Within ML-r²SCAN, Ta8Cr (I4/mmm) is found to have a plasma frequency of 5.5 eV. TbZrSc6Zn8 (P21/m) was studied in ML-r2SCAN, from the Fermi surface, where its average plasma frequency equals 2.8 eV. Within ML-r2SCAN+rVV10, NbCoSb (F-43m) is found to have a plasma frequency of 3.2 eV. Dy4GaSnO (No. 63) was studied in ML-r²SCAN, where its plasma frequency equals 2.1 eV. Within ML-r²SCAN, Ti4GeAsS2 (P-6m2) is found to have a plasma frequency of 3.3 eV. Sr6Cd5 (I-42m) was studied in ML-r²SCAN, where its plasma frequency equals 2.7 eV. Er2Ni12Ge7 (No. 174) was studied in ML-r²SCAN, where its plasma frequency equals 2.4 eV. La2MgV3In4 (P-4m2) was studied in ML-r²SCAN, where its plasma frequency equals 1.6 eV. Within ML-r²SCAN, La6CoZnIn2 (No. 148) is found to have a plasma frequency of 2.3 eV. Mg3Pd3I (No. 166) was studied in ML-r²SCAN, where its plasma frequency equals 4.0 eV. ordered Ba0.5Sr2.5Si2AsPd3Au (No. 71) was studied in ML-r²SCAN, where its plasma frequency equals 3.1 eV. HfZr2Ga9 (No. 166) was studied in ML-r²SCAN, where its plasma frequency equals 4.5 eV. ordered Sr0.25Ca0.75Ag6Ge2 (No. 119) was studied in ML-r²SCAN, where its plasma frequency equals 3.2 eV. SrCa3Ga2Si2Pd (No. 189) was studied in ML-r²SCAN, where its plasma frequency equals 3.3 eV. ordered TaW0.5Mo0.5 (No. 225) was studied in ML-r²SCAN, where its plasma frequency equals 8.1 eV. Ru14MnGe (No. 65) was studied in ML-r²SCAN, where its plasma frequency equals 4.0 eV. Within ML-r²SCAN, MnNb2Cu13Mo3 (Fm-3) is found to have a plasma frequency of 2.6 eV. La7In3 (No. 71) was studied in ML-r²SCAN, where its plasma frequency equals 2.1 eV. Within ML-r²SCAN, Y2Ag2Ga3 (No. 63) is found to have a plasma frequency of 3.3 eV. NbCuSi (No. 62) was studied in ML-r²SCAN, where its plasma frequency equals 2.0 eV. Within ML-r²SCAN, TaOs4Al3 (No. 229) is found to have a plasma frequency of 5.5 eV. Within ML-r²SCAN, Cu2TePd2Ru2Pt2 (No. 38) is found to have a plasma energy ħω_p (r2SCAN) of 3.4 eV. Within ML-r²SCAN, Hf4Co3 (No. 11) is found to have a plasma frequency of 2.2 eV. AgCo (No. 164) was studied in ML-r²SCAN, where its plasma frequency equals 6.7 eV.